Task: estimate the ML-r²SCAN+rVV10 result for a Nb2CS2 contact to single-layer phosphorene.
Answer: unrelaxed separation energy per unit area 0.33 J/m^2

Q: What does an ML model of a learned potential give for amorphous Si0.36Sb0.15Se0.49?
A: The density is 3.69 g/cm3.

Task: estimate the ML-HSE06 on a learned potential's paths result for Mn vacancy migration in Gd2MnN3 (No. 71) (ion charge: 2, path: the easiest).
Answer: migration barrier 2.19 eV

Task: estimate the ML-r2SCAN meta-GGA result for the v_As (q = 0) defect in V3AsSe3 (No. 176) (As-rich).
Answer: formation enthalpy 2.67 eV

Task: estimate the ML-r2SCAN meta-GGA result for a Fe2GaZn(331) slab (No. 225).
Answer: surface energy 1.55 J/m^2

Q: What does ML-r2SCAN meta-GGA give for K3B5VO11(OH)2 (P2/c)?
A: The formation energy from the elements is -2.35 eV/atom.

Q: What does ML-HSE06 with spin–orbit coupling give for the junction between In0.125Al0.1875Ga0.6875Sb and Hg0.3125Zn0.6875Te, strained to GaSb (110) (remark: this method failed a lab check)?
A: The valence band step from Hg0.3125Zn0.6875Te to In0.125Al0.1875Ga0.6875Sb is 0.42 eV.

Q: What does ML-r²SCAN with HSE06 band edges give for Cl on S's site in Ba2HfTiS6 (R-3m) (in the growth that favours it most) (remark: further charges may be stable)?
A: The ΔHf (EF = E_VBM + Eg/2) is -0.52 eV.